Estimates, from a fitted model

# ML-estimated ΔH_f [eV/atom]; ML-estimated thermal conductivity [W/(m K)]
Al7Se10 is -1.19, 1.97
Mn2Gd2O7 (Fd-3m, No. 227) is -2.88, 4.12
Pd4Sc3 is -0.93, 21.4
W2Na3 is 0.33, 18.9
Hg3Se2IBr (C2) is -0.40, 0.294
NiNb3 is -0.11, 11.0
Os9P2O31 is -1.22, 4.61
Sc3Sb is -0.70, 6.5
Sn3Gd5 is -0.81, 1.71
Ni2As is -0.29, 13.7
Ge7Hf3 is -0.53, 11.1
LaNaRb2Cl6 is -2.44, 0.79
Ba2GeN2 is -0.77, 1.68
BaSeS4 is -0.88, 1.00
BaMg2Nb2O8 is -3.09, 1.75
Dy3Te2Rh6 is -0.85, 11.4
TlPrF4 is -3.46, 1.16
Zr2Dy2O7 pyrochlore is -3.84, 1.92
Si3Co is -0.19, 21.6
Y2.96Zr0.04Fe5O12 is -2.59, 6.0
SrB2 is -0.27, 34.3
Mn(AlH4)2 (P-3m1) is -0.06, 4.66
Dy2Ge3Te2O13 is -2.20, 2.27
ErCs2KBr6 (Fm-3m, No. 225) is -2.18, 0.56
TmNaTe2 is -1.46, 1.78
Ca2I5Cl is -1.64, 0.93
InMg2SbN4 is -0.46, 17.1
TiNa2O3 is -2.68, 2.85
KPH2O3 is -1.80, 1.86
Mo5Lu2O13 is -2.55, 4.06
Nb4Co4Si7Pd2C2 is -0.56, 9.2
GeCl2 is -0.91, 1.57